# Output of a DFT surrogate for materials that may not exist

| Crystal | Space group | Theory | Highest long-wavelength LO phonon frequency ω_LO [cm-1] |
|---|---|---|---|
| Mn₂SrP₂ | I4/mmm | ML-r2SCAN meta-GGA | 337 |